YIrAs2 [Cmcm] was studied in ML-r2SCAN meta-GGA, where its permittivity at 633 nm (ε1) equals 4. Al1 La1 Sn2 [P4/mmm] was studied in ML-r2SCAN meta-GGA, where its permittivity at 633 nm (ε1) equals -16. Ba1 Cu3 O12 V3 [P3m1] was studied in ML-r2SCAN meta-GGA, where its permittivity at 633 nm (ε1) equals 5. Within ML-r2SCAN+U, Cr1 O3 Tl1 [I4/mcm] is found to have a permittivity at 633 nm (ε1) of 8. Rh1 Ru2 Zr4 [R-3m] was studied in ML-r2SCAN meta-GGA, where its permittivity at 633 nm (ε1) equals 3. Ca3 Ge1 Pd2 Si1 [Amm2] was studied in ML-r2SCAN meta-GGA, where its permittivity at 633 nm (ε1) equals -1. Within ML-r2SCAN meta-GGA, Rh7 Sb1 Sn1 Y5 [P1] is found to have a permittivity at 633 nm (ε1) of 0. Cr4 Fe3 Ga1 Nb4 Ta4 [I-43m] was studied in ML-r2SCAN meta-GGA, where its permittivity at 633 nm (ε1) equals 4. Within ML-r2SCAN meta-GGA, Ga2 Rh1 Y2 [C2/m] is found to have a permittivity at 633 nm (ε1) of -2. ZnAs (zinc monoarsenide) [P-1] was studied in ML-r2SCAN+rVV10, where its permittivity at 633 nm (ε1) equals 16. Within ML-r2SCAN meta-GGA, Fe2 In7 Mn3 Ta21 [Pm] is found to have a permittivity at 633 nm (ε1) of 2. Sc7Mn2Al2Zn [R-3m] was studied in ML-r2SCAN meta-GGA, where its permittivity at 633 nm (ε1) equals -1. Within ML-r2SCAN+rVV10, Y2BiTe [R3m] is found to have a permittivity at 633 nm (ε1) of 8. IrNbSi2 [Immm] was studied in ML-r2SCAN meta-GGA, where its permittivity at 633 nm (ε1) equals 9. Ca2 Ir3 Rh1 Zn4 [P63/m] was studied in ML-r2SCAN meta-GGA, where its permittivity at 633 nm (ε1) equals -5. Within ML-r2SCAN meta-GGA, Ga2 Ge4 La3 [I4/mmm] is found to have a permittivity at 633 nm (ε1) of -2.